Ti4AlNb (space group P42/mmc) by ML-r²SCAN => ΔEf -0.11 eV atom⁻¹
SeO3 (space group P21/c) by ML-HSE06 => predicted energy band gap 4.04 eV
InGaSnS4 (space group I4/m) by ML-HSE06 => high-frequency dielectric constant ε∞ 7.28
LiAlSiO4 (space group P6422) by ML-r²SCAN (remark: without LO-TO splitting) => ω_max(Γ) 1107 cm^-1
MoSe2(0001)/RbPrSe2(10-11) heterojunction, fit 2 by ML-r2SCAN+rVV10 with HSE06 band edges (remark: 4f levels left out) => valence band discontinuity ΔEv (positive if higher in MoSe2) -0.02 eV
W-Ti-Mg-O glass (cation ratio W:Ti:Mg = 68:16:16) by ML-r²SCAN (remark: a learned potential made the glass) => static dielectric constant 11.5
Na2Sr2Mn15 (10-14) (space group R-3m) by ML-r²SCAN => surface energy σ 0.95 J m⁻²
Li3GaB4O9 (space group P21/m) by ML-HSE06 => high-frequency dielectric constant ε∞ 2.65